Surrogate-model predictions

hexagonal Ta2GaC(0001) grown on cubic LaNi2(110) by ML-predicted r2SCAN+rVV10 → separation work 4.1 J m-2
cubic Ir3Ge7(110) grown on hexagonal MgB2(10-11) by ML-predicted r2SCAN+rVV10 → separation work 2.14 J m-2
P63/mmc Co(0001) on Fm-3m NbN(100) by ML-predicted r2SCAN+rVV10 → separation work 2.93 J m-2
cubic ScAl3(111) grown on cubic KZnF3(110) by ML-predicted r2SCAN+rVV10 (remark: this method failed a lab check: work of separation) → separation work 1.01 J m-2
orthorhombic PbBr2(001) grown on rhombohedral InSe(0001) by ML-predicted r2SCAN+rVV10 → separation work 0.19 J m-2
tetragonal ZnGeAs2(100) grown on cubic NaCl(100) by ML-predicted r2SCAN+rVV10 → separation work 0.2 J m-2
cubic MgAg(100) grown on cubic CsPbF3(100) by ML-predicted r2SCAN+rVV10 (remark: this method failed a lab check: work of separation) → separation work 1.03 J m-2
Hf(0001)/Al2O3(11−20) (corundum structure) interface by ML-predicted r2SCAN+rVV10 (remark: this method failed a lab check: a work of adhesion's change between two substrates) → ideal work of separation (W_sep) 2.3 J m-2
Fd-3m LaMg2(100) on Fm-3m Rh2P(100) by ML-predicted r2SCAN+rVV10 → separation work 3.91 J m-2
hexagonal LaCu2(0001) grown on cubic LaRh2(111) by ML-predicted r2SCAN+rVV10 → separation work 2.83 J m-2
orthorhombic Pd2B(110) grown on cubic VN(100) by ML-predicted r2SCAN+rVV10 → separation work 1.69 J m-2
tetragonal Pt2Si(100) grown on hexagonal Pt2Si3(10-10) by ML-predicted r2SCAN+rVV10 → separation work 2.55 J m-2
Pt(001)/Ni2Si(101) (Co2Si structure) interface by ML-predicted r2SCAN+rVV10 (remark: this method has passed no lab check, and failed one on pairs that react) → ideal work of separation (W_sep) 4.49 J m-2
tetragonal Pt2Si(112) grown on hexagonal LiO(10-10) by ML-predicted r2SCAN+rVV10 (remark: this method failed a lab check: work of separation) → separation work 0.66 J m-2
I4/mmm MoSi2(101) on P63/mmc Re(0001) by ML-predicted r2SCAN+rVV10 → separation work 4.6 J m-2
R-3 Mo3Te4(01-12) on Pm-3m TmAu(110) by ML-predicted r2SCAN+rVV10 → separation work 1.66 J m-2